Compound & Space group & Theory & Compression modulus [GPa] \\
\hline
Zr2TiNiBi & P21/m & ML-r²SCAN & 108 \\
C$_{13}$H$_{19}$N$_3$O$_5$ & P2$_1$, no. 4 & ML-r²SCAN & 12.4 \\
Y-Pu-Ir-Rh compound Y$_6$Pu$_5$Ir$_7$Rh$_2$ & I4/mcm, no. 140 & ML-r²SCAN & 111 \\
cerium manganese carbide (CeMnC$_2$) & P6$_3$/mmc, no. 194 & ML-PBEsol & 204 \\
Mn$_2$NSiY & Cmcm, no. 63 & ML-r²SCAN & 114 \\
Sc-Ir compound ScIr$_7$ & Fm-3m, no. 225 & ML-r²SCAN & 325 \\
BeGaP$_3$Si & P3$_1$, no. 144 & ML-r2SCAN+rVV10 & 97 \\
cadmium chromium telluride (CdCr$_2$Te$_2$) & P-4m2, no. 115 & ML-r²SCAN & 43.5 \\
barium zirconium fluoride (BaZrF$_6$) & R-3, no. 148 & ML-r2SCAN+U & 38.7 \\
yttrium aluminum nitride (YAl$_7$N$_8$) & C2, no. 5 & ML-r²SCAN & 190 \\
Ag2OsCl6 & Fm-3m & ML-r2SCAN+U+rVV10 & 29.9 \\
As$_4$HgMn$_3$Ni$_8$O$_{22}$ & P-1, no. 2 & ML-r2SCAN+U & 149 \\
In2Ga3N5 & P3m1 & ML-r²SCAN & 167 \\
I$_2$TeTi & P2$_1$/m, no. 11 & ML-r2SCAN+rVV10 & 18.5 \\
CaYIr & C2/m & ML-PBEsol & 48.2 \\
S$_2$Sc$_2$Se$_5$Sn$_4$ & R3m, no. 160 & ML-PBEsol & 40.7 \\
La2Co2SnC & Immm & ML-r²SCAN & 86 \\
MnCo3Bi2Te2O12 & Cm & ML-r2SCAN+U & 88 \\
francium zirconium selenide (Fr$_2$ZrSe$_3$) & I4/mmm, no. 139 & ML-r2SCAN+rVV10 & 25.3 \\
ordered Hf$_{0.5}$Ti$_{0.5}$Zn & Fm-3m, no. 225 & ML-r²SCAN & 123 \\
Sr-La compound Sr$_5$La$_7$ & Pmm2, no. 25 & ML-r²SCAN & 17.5 \\
Sr2IrAu & P-3m1 & ML-r²SCAN & 51.8 \\
Ga38As33 & R-3m & ML-r2SCAN+rVV10 & 68 \\
La5As2O10Cl & C2/m & ML-r²SCAN & 85 \\